formula & symmetry & case & method & remark & result \\
\hline
β-Al0.75In0.25GaO3/β-AlGaO3 on β-Al0.5Ga1.5O3(001) & - & - & an ML model of a dielectric-dependent hybrid + spin-orbit coupling & this method failed a lab check & electron barrier from the first layer into the second layer 0.5 eV \\
KBa$_{4}$SiS$_{4}$(100) surface & Pban & from the bulk band edges & ML-DFT-HSE06 & - & ionization potential (IP) 2.9 eV \\
SrCaCu(PS4)2 & P-1 & (01-1) surface & ML-r2SCAN+U & - & ionization potential (IP) 6.0 eV \\
a-Zn$_{0.6}$Ge$_{0.4}$O$_{1.4}$ & - & - & ML-DFT-r2SCAN & a learned potential made the glass & static k value 11 \\
Zn$_{2}$Mn(SbO$_{4}$)$_{2}$ & P2$_{1}$/c & Zn vacancy hopping, ion charge: 2, path: the easiest & ML-HSE06 on a learned potential's paths & - & migration energy 1.1 eV \\
GdY$_{2}$H$_{3}$O$_{3}$ & Pnma & - & ML-DFT-r2SCAN & - & B$_{0}$ 123 GPa \\
stack of two NiS$_{2}$ monolayers & - & - & ML-r2SCAN+rVV10 & this method failed a lab check & W$_{sep}$ 0.45 J/m² \\
Sm$_{2}$Ir$_{2}$In & P4/mbm & - & ML-DFT-r2SCAN & - & ω$_{p}$ 3.4 eV \\